Machine-learning estimates, not calculations

diamond, As-on-C substitution and an interstitial Cu atom on neighbouring sites by estimated HSE06 => pair binding energy at total charge +2 -1.3 eV
monoclinic HfO2, P replacing an O atom next to Y substituting for Hf by estimated HSE06 => reaction energy gain for P_O(+5) + Y_Hf(-1) → P_O–Y_Hf(+4) 1.45 eV
wurtzite AlN [P63mc], substitutional Y on the Al site with Se at a site normally held by N as its nearest neighbour by ML-HSE06 => binding energy (positive if they attract) (between neutral defects) 0.27 eV
hexagonal La2O3, nearest-neighbour configuration of Hf substituting for La and a single C atom replacing O by ML-predicted HSE06 => binding energy for C_O(+4) + Hf_La(+1) → C_O–Hf_La(+5) 0.59 eV
4H-SiC, complex of Ti at a Si site and Ti replacing a Si atom by ML-HSE06 => binding energy of the 0 complex 0.11 eV
molybdenite (MoS2) [P63/mmc], Na interstitial defect paired with a vanadium interstitial defect by ML-predicted hybrid DFT (HSE06) => binding energy (positive if they attract) (between neutral defects) 0.27 eV
α-quartz SiO2, vacancy of O next to interstitial Be by ML-estimated HSE06 (remark: shallow levels aren't counted) => location of ε(+1/0) above the valence band edge 5.74 eV
sinoite (Si2N2O), nearest-neighbor pair of Cl at an O site and Cl at an O site by estimated HSE06 => defect-pair binding energy for Cl_O(-1) + Cl_O(+1) → Cl_O–Cl_O(0) 1 eV
Hf0.5Zr0.5O2 in hafnia's polar orthorhombic form, with Hf and Zr in alternate (001) planes, W at a Hf site beside a Ta_Hf substitution by ML-HSE06 (remark: shallow levels aren't counted) => -2/-3 charge-state transition energy above the VBM 4.96 eV
monoclinic ZrO2 [P21/c], Ta on Zr's site next to Ti on Zr's site by ML-estimated HSE06 => binding energy with the Fermi level at mid-gap 0.08 eV
Si, Sb in interstitial configuration in the 0 charge state, diamond-cubic by ML-predicted HSE06 => activation energy for migration 0.84 eV
fluorite-type CaF₂ [No. 225], interstitial vanadium diffusion, 3+ charge state by ML-predicted HSE06 hybrid DFT => migration barrier 2 eV
zinc-blende ZnS, B on Zn's site next to interstitial F by ML-HSE06 (remark: shallow levels aren't counted) => transition level below conduction band (+1/0) 3.17 eV
wurtzite ZnO [P63mc], complex of a Cu atom occupying a Zn site and Y in place of one Zn atom by ML-predicted HSE06 (remark: shallow levels aren't counted) => location of ε(+1/0) above the valence band edge 2.23 eV
fluorite CeO2, Co_i interstitial next to a Na_i interstitial by surrogate HSE06 => binding energy (positive if they attract) (between neutral defects) 0.5 eV
zinc-blende GaP [F-43m], single Te atom replacing P in the first coordination shell of a single Na interstitial by ML-HSE06 => complex binding energy with E_F at the conduction band's bottom -0.19 eV